Estimates for ideal, clean interfaces

Formula, Method, Remark, Result
PdCoO₂ (011̄2) on YOF (0001), estimated r²SCAN+rVV10, this method failed a lab check: work of separation, interface separation energy 0.6 J/m²
Al (111)–WSi₂ (001) interface, estimated r²SCAN+rVV10, "this method has passed no lab check, and failed one on pairs that react", work of interfacial separation per unit area 2.5 J/m²
PrPt₂ (111) on SrHg (111), estimated r²SCAN+rVV10, -, interface separation energy 2.6 J/m²
Pm-3m NiAl(110) on Fm-3m Co(100), estimated r²SCAN+rVV10, -, interface separation energy 3.7 J/m²
Co₃O₄ (110) on Ge (110), estimated r²SCAN+rVV10, -, interface separation energy 2.1 J/m²
AlInP₂ (100) [zincblende (110)] on Mg₂Si (110), estimated r²SCAN+rVV10, -, interface separation energy 1.1 J/m²
Rb₂PtC₂ (101̄0) on CaSb₂O₆ (101̄2), estimated r²SCAN+rVV10, -, interface separation energy 0.8 J/m²
CoSi (110) on BiInO₃ (010), estimated r²SCAN+rVV10, this method failed a lab check: work of separation, interface separation energy 2 J/m²
HfSi (001) on RhSi (111), estimated r²SCAN+rVV10, -, interface separation energy 3.5 J/m²
cubic La (111) on KBr (100), estimated r²SCAN+rVV10, this method failed a lab check: work of separation, interface separation energy 0.4 J/m²
Pt (001)–N-terminated Ta₂N (112̄1) interface, estimated r²SCAN+rVV10, "this method has passed no lab check, and failed one on pairs that react", work of interfacial separation per unit area 3.3 J/m²
TiN (001)–VSi₂ (112̄1) interface, estimated r²SCAN+rVV10, "this method has passed no lab check, and failed one on pairs that react", work of interfacial separation per unit area 1.9 J/m²
NbRu (111) on hexagonal BN (0001), estimated r²SCAN+rVV10, this method failed a lab check: work of separation, interface separation energy 0.7 J/m²
ZrNi₃ (0001) on PbSe (100), estimated r²SCAN+rVV10, this method failed a lab check: work of separation, interface separation energy 1.9 J/m²
Pd₂Si (101̄0) on MoGe₂ (001), estimated r²SCAN+rVV10, -, interface separation energy 4 J/m²
ScS (100) on Mo₂N (001), estimated r²SCAN+rVV10, -, interface separation energy 1.9 J/m²
1T'-MoTe₂ (001) on BaNb₇O₉ (001), estimated r²SCAN+rVV10, -, interface separation energy 0.8 J/m²
Pt₂Si (101) on FeNi₃ (100), estimated r²SCAN+rVV10, -, interface separation energy 3.5 J/m²
LiPd (0001) on Pd₃Sn (111), estimated r²SCAN+rVV10, -, interface separation energy 2.8 J/m²
CuZn(110) on LiF(110) (rock salt structure), estimated r²SCAN+rVV10, this method failed a lab check: a work of adhesion's change between two substrates, work of interfacial separation per unit area 0.6 J/m²
tetragonal PbTiO₃ (100) on RbAu (100), estimated r²SCAN+rVV10, -, interface separation energy 0.7 J/m²
Cu₃Au (111)–VSi₂ (0001) interface, estimated r²SCAN+rVV10, "this method has passed no lab check, and failed one on pairs that react", work of interfacial separation per unit area 3.1 J/m²
ErSb (100) on TiN (100), estimated r²SCAN+rVV10, -, interface separation energy 1.2 J/m²
Mo₂B (001) on cubic TaN (100), estimated r²SCAN+rVV10, -, interface separation energy 3.8 J/m²